Estimated by a model fitted to DFT

zinc-blende aluminium arsenide, $\mathrm{P_{Al}}$-$\mathrm{Co_{i}}$ pair
functional: ML-estimated HSE06
E$_{bind}$ for Fermi energy at the valence band edge (> 0 is attractive): -0.85 eV

α-aluminium oxide, $\mathrm{La_{Al}}$-$\mathrm{Sn_{Al}}$ pair
functional: ML-HSE06
E$_{bind}$ for $\mathrm{La_{Al}}^{+1}$ + $\mathrm{Sn_{Al}}^{+1}$ -> ($\mathrm{La_{Al}}$-$\mathrm{Sn_{Al}}$)$^{+2}$ (> 0 is attractive): -0.07 eV